Machine-learning estimates, not calculations

crystal; case; theory; result
4H-SiC; Sc on Si's site next to interstitial O; estimated HSE06; charge-neutral pair binding energy 1.33 eV
monoclinic HfO2; complex of N in place of one O atom and an extra, interstitial Fe atom; ML-HSE06; reaction energy gain for N_O(-1) + Fe_i(-2) → N_O–Fe_i(-3) -0.09 eV
silicon; 1NN complex of the N_i defect with one Be atom in place of a host Si atom; ML-HSE06; binding energy of the -1 complex 1.74 eV